crystal; functional; remark; formation energy [eV/atom]
amorphous Al42Si30Zr28 oxide; ML-r2SCAN+rVV10; a learned potential made the glass; -3.24
glassy Zn-In-B-O (cation ratio Zn:In:B = 74:22:4); ML-r2SCAN+rVV10; a learned potential made the glass; -1.64
amorphous Sb15Ge5Ga14Te66; ML-r2SCAN+rVV10; a learned potential made the glass; -0.08
glassy Se-Ge-Zn (11 at.% Ge and 11 at.% Zn, balance Se); ML-r2SCAN+rVV10; a learned potential made the glass; -0.15
glassy Ba-Si-O (cation ratio Ba:Si = 81:19); ML-r2SCAN+rVV10; a learned potential made the glass; -3.04
amorphous Sn32Ga24Ge15Te29; ML-r2SCAN+rVV10; a learned potential made the glass; -0.01
melt-quenched amorphous Y-B (27 at.% B, balance Y); ML-r²SCAN; a learned potential made the glass; -0.05
amorphous Fe69B19W12; ML-r²SCAN; a learned potential made the glass; 0.12
amorphous Se78W14S8 oxide; ML-r2SCAN+rVV10; a learned potential made the glass; -1.32
melt-quenched amorphous Ni-P-Al-Co (25 at.% P, 23 at.% Al and 14 at.% Co, balance Ni); ML-r²SCAN; a learned potential made the glass; -0.44
glassy P-Ge-Zn-Te (26 at.% Ge, 26 at.% Zn and 13 at.% Te, balance P); ML-r2SCAN+rVV10; a learned potential made the glass; -0.11
glassy B0.439C0.171N0.39:H (59 at.% H, ρ = 1.964 g/cm³); ML-r2SCAN+rVV10; a learned potential made the glass; -0.33